These calculated values have been blurred a little, so none is exact.

We consider N on O's site next to Ti on Mg's site in MgO (Fm-3m), for which the approximate r²SCAN complex binding energy (positive if bound) for (N_{O}–Ti_{Mg})^+ from N_{O}^- + Ti_{Mg}^2+ is about 1.8 eV.
Evaluating the energy of segregation to the interface from within In0.5Al0.5As for Bi in place of As or P at the interface of In0.5Al0.5As on InP(001) (0.72×10¹⁴ per cm²) with approximate r²SCAN gives about -0.13 eV.
The short answer is that the approximate r2SCAN+rVV10 with HSE06 band edges conduction band lineup (GaSe measured from MoS2) for the ε-GaSe(0001)/rhombohedral MoS2(0001) interface is about 0.46 eV.
The conduction band lineup (K3OI measured from PbZrO3) for the antiperovskite K3OI(100)/orthorhombic PbZrO3(001) interface, according to approximate r2SCAN+rVV10 with HSE06 band edges, is about -0.60 eV.
For the energy of segregation to the interface from within GaN of Se incorporated on the N sublattice at the In0.25Ga0.75N-on-GaN(0001) interface (2.85×10¹⁴/cm²), approximate r²SCAN yields -0.59 eV.
The approximate r2SCAN+rVV10 with HSE06 band edges conduction band lineup (Ba2Bi2O5 measured from SiSe2) for the monoclinic Ba2Bi2O5(100)/orthorhombic SiSe2(110) interface is about 0.9 eV.
Using approximate HSE06, we find that the 3D migration barrier for As migration by the interstitial mechanism in LiTaO3 (R3c, rhombohedral, charge +5) (remark: The lowest form's or the saddle's largest moves, in the smaller cell and then in HSE06, add up to over 0.8 Å, so HSE06's value is less sure) is about 2.91 eV.
The approximate HSE06 complex binding energy (positive if bound) for Fermi energy at the valence band edge for Sn_{Si}–Pt_{Si} in Si is 0.51 eV.
The predicted E(Si site, 1st atomic layer of Si) − E(main interface site) for substitutional Te on Ge or Si sites at the Si0.5Ge0.5/Si(111) interface (1.95×10¹⁴/cm²) (remark: the alloy is an ordered stand-in), using approximate r²SCAN, is about 0.08 eV.
In the approximate r2SCAN+rVV10 with HSE06 band edges description of 1L-PtS2/1L-PtSeTe, the conduction band lineup (PtS2 measured from PtSeTe) is -0.1 eV.
Note on Sb for Si in the film (site 1, with 2 Ti and 2 Si as neighbours) at a contact of amorphous Ti0.50Si0.50 on Si, wide sample 9: segregation energy relative to the bulk with approximate HSE06 + spin-orbit coupling is -0.98 eV.
For Se for Si in plane 5 (site 2, with 1 Ge and 3 Si as neighbours) at a contact of amorphous Ti0.50(Si,Ge)0.50 on Si0.5Ge0.5, sample 13, the electron SBH shift at the approximate r2SCAN (VASP, unrelaxed, k points: 4) level of theory is about -0.8 eV.
